Machine-learned estimates follow: all values approximate what the named method would give, and none is a calculation or measurement. Some random noise has been added.

The entry for the N_Si substitutional defect at an interface site in the V₃Ir/Si (100) stack (remark: an idealized interface) records the ML-predicted r2SCAN interface segregation energy (lowest-energy interface site minus semiconductor bulk site) as -2.0 eV.
In the case of an adsorbed titanium atom as a nearest neighbour of the tungsten adatom in 1L-WS₂, the pair dissociation energy (energy needed to split the neutral pair into isolated neutral defects) from ML-predicted HSE06 is about 2.8 eV.
As for substitutional boron placed at the ZrSi-on-Ge (111) interface (remark: an idealized interface), the dopant segregation energy (best interface site relative to the semiconductor interior, negative if the interface is preferred) with ML-predicted r2SCAN comes out at -0.67 eV.
Within ML-predicted HSE06, the association energy for neutral defects (energy cost of separating the pair) for the Na_Si–S_N center in β-silicon nitride comes to 6.8 eV.
System: an iron atom occupying a silicon lattice site paired with the copper interstitial in zinc-blende Si₀.₅Ge₀.₅ (F4̄3m, cubic, an ordered alloy); functional: ML-predicted HSE06; binding energy (neutral defects, isolated defects minus complex): 1.5 eV.
For a system consisting of the Cr-Ta pair (Cr_Zn–Ta_Ga) in ZnGaInO4 (No. 10, modeled as an ordered alloy), the ML-predicted HSE06 binding energy (neutral defects, positive if bound) is -0.4 eV.
The ML-predicted r2SCAN+rVV10 value of the separation energy per unit area (after relaxation, impurity kept on the side that minimizes the energy) for a film of Au (001) on rhenium diboride-type ReB₂ (10-10) with oxygen at 1/2 monolayer coverage at the interface (remark: this method has passed no lab check, and failed one on pairs that react) is 1.61 J/m².
Entry for the F–Au complex (F_{O}–Au_{i}) in sinoite (disilicon dinitride oxide): ML-predicted HSE06 binding energy (positive if they attract) (between neutral defects) = 2.9 eV.
The E_bind (isolated defects minus complex) for neutral pair from neutral constituents for the vacancy–Cd complex (VP–CdGa) in 3C-GaP, according to ML-predicted HSE06, is 2.4 eV.
Estimated binding energy (positive if they attract) (between neutral defects) for the Zr-Pt pair (Zr<sub>i</sub>–Pt<sub>i</sub>) in 3C-SiC (F-43m) (ML-predicted HSE06): about 3.0 eV.
When an interstitial oxygen atom where Sr (fcc) meets Si (100) (remark: an idealized interface) is treated with ML-predicted r2SCAN, the minimum segregation energy (interface minus semiconductor interior, at the most favourable site) is -2.7 eV.
Note that the ML-predicted HSE06 binding energy of the added interstitial for diamond cubic silicon (Fd-3m) containing an interstitial zirconium atom attached to a vacant site bordered by three Te in substitutional positions (remark: all defects neutral) is about 1.55 eV.
For a system consisting of Cu (111) in contact with Ta-terminated ε-Fe2N-type Ta₂N (0001) across an interface containing manganese at an areal density of 5.5 nm^-2 (remark: not checked against measurements), the ML-predicted r2SCAN interfacial work of separation (both surfaces relaxed, impurity retained by the one that binds it more strongly) is about 2.9 J/m².
ML-predicted r2SCAN+rVV10 puts the relaxed film-substrate work of separation for the Cu (111)/HfO₂ (-111) (baddeleyite type) boundary decorated with 4.6e14 atoms/cm² of hydrogen (remark: this method failed a lab check: a work of adhesion's change between two substrates) at about 0.9 J/m².
